A fitted model's guesses for known or invented materials (not first-principles results).

With ML-HSE06+SOC, we obtain for a ZnxCd1−xSe (x = 0.5625)/In0.9375Ga0.0625As0.25P0.75 heterostructure, coherently strained to (001)-oriented InP (remark: this method failed a lab check) a valence-band offset (Zn0.5625Cd0.4375Se minus In0.9375Ga0.0625As0.25P0.75) of -0.51 eV.
Calculations on a-SiO2/a-HfO2 (oxide layer: 75% Y + 25% Rb) with ML-r²SCAN (remark: a learned potential made the glass; this method failed a lab check; the HfO2 is largely crystalline) yield a change in threshold voltage of -0.868 V.
With ML-r2SCAN with HSE06's shift, we obtain for Ge0.05Te0.16Se0.79 glass (remark: a learned potential made the glass; this method failed a lab check) a predicted Tauc gap of 1.14 eV.
Calculations on Y3CCu2 (C2/m) with ML-HSE06 yield a predicted energy band gap of 0.00 eV.
Calculations on Te2MoWSe12 (P-1) with ML-r²SCAN yield a predicted energy band gap of 0.74 eV.
Calculations on the (102) surface of Pt6Ge5 (P21/m) with ML-r²SCAN yield a surface formation energy of 1.22 J/m².
Calculations on Mg2GeO4(110) [Fd-3m] covered by VIr3(110) [Pm-3m] with ML-r2SCAN+rVV10 with HSE06 band edges (remark: this method failed a lab check) yield an Ec − EF at the interface of 1.79 eV.
Calculations on amorphous Al31Pb26Hf22B21 oxide with ML-r2SCAN+rVV10 (remark: a learned potential made the glass) yield a Young's modulus of 68 GPa.